Machine-learning estimates, not calculations

Crystal & Space group & Case & Theory & Result \\
\hline
monoclinic InGaZnO$_4$ & P2/m, No. 10 & Co$_{i}$-Mn$_{Ga}$, modeled as an ordered alloy & estimated HSE & E$_b$ (neutral pair from neutral constituents, > 0 is attractive) 0.25 eV \\
m-HfO$_2$ & - & F$_{i}$-P$_{Hf}$ & estimated HSE & E$_b$ (Fermi level at the conduction band minimum, > 0 is attractive) -0.1 eV \\
Si & - & Cu$_{i}$-Co$_{i}$ & ML-estimated HSE & E$_b$ (Fermi level at the valence band maximum, > 0 is attractive) -0.18 eV \\
CdTe & - & Re$_{Cd}$-I$_{Te}$ & estimated HSE & E$_b$ (Fermi level at the valence band maximum, > 0 is attractive) -0.2 eV \\
diamond (C) & - & Co$_{i}$-Mg$_{C}$ & ML-predicted HSE & E$_b$ ((Mg$_{C}$-Co$_{i}$)[1−] formed from Mg$_{C}$[2−] + Co$_{i}$[1+], > 0 is attractive) 3.72 eV \\
beta-Si3N4 & P63/m & Y on Si's site next to interstitial N & ML-HSE & E$_b$ ((Y$_{Si}$-N$_{i}$)[2−] formed from Y$_{Si}$[1−] + N$_{i}$[1−], > 0 is attractive) -0.11 eV \\
fluorite CaF$_2$ & - & O$_{i}$-Mo$_{Ca}$ & ML-HSE & E$_b$ (neutral pair from neutral constituents, > 0 is attractive) 4.58 eV \\
GaN & - & N$_{i}$-K$_{Ga}$ & estimated HSE & E$_b$ ((K$_{Ga}$-N$_{i}$)[1+] formed from K$_{Ga}$[0] + N$_{i}$[1+], > 0 is attractive) 2.39 eV \\
HfZrO4 & Pc & Sb on Zr's site next to Zn on Hf's site, an ordered alloy & surrogate HSE & E$_b$ ((Sb$_{Zr}$-Zn$_{Hf}$)[3−] formed from Sb$_{Zr}$[1−] + Zn$_{Hf}$[2−], > 0 is attractive) 0.07 eV \\
GaSb & - & V$_{Sb}$-Sn$_{Ga}$ & ML-predicted HSE & E$_b$ ((Sn$_{Ga}$-V$_{Sb}$)[1−] formed from Sn$_{Ga}$[1+] + V$_{Sb}$[1−] + e⁻, > 0 is attractive) 1.12 eV \\
4H-SiC & P63mc & As on C's site next to Se on Si's site & ML-estimated HSE & E$_b$ ((As$_{C}$-Se$_{Si}$)[2+] formed from As$_{C}$[1+] + Se$_{Si}$[1+], > 0 is attractive) -0.19 eV \\
monoclinic ZrO$_2$ & P2$_1$/c, No. 14 & P$_{Zr}$-Nb$_{Zr}$ & ML-estimated HSE & E$_b$ (Fermi level at the host's own trapped hole's level, > 0 is attractive) 0.03 eV \\
zinc-blende ZnS & F-43m & Ag on Zn's site next to interstitial F & ML-estimated HSE & E$_b$ ((Ag$_{Zn}$-F$_{i}$)[1+] formed from Ag$_{Zn}$[0] + F$_{i}$[1+], > 0 is attractive) 0.27 eV \\
AlN & - & N$_{i}$-Fe$_{Al}$ & ML-estimated HSE & E$_b$ ((Fe$_{Al}$-N$_{i}$)[0] formed from Fe$_{Al}$[0] + N$_{i}$[0], > 0 is attractive) 1.14 eV \\
theta-Al$_2$O$_3$ & - & F$_{i}$-Ti$_{Al}$ & ML-HSE & E$_b$ (neutral pair from neutral constituents, > 0 is attractive) 3.31 eV \\
MgO & - & Ga$_{Mg}$-As$_{O}$ & ML-predicted HSE & E$_b$ (neutral pair from neutral constituents, > 0 is attractive) 4.21 eV \\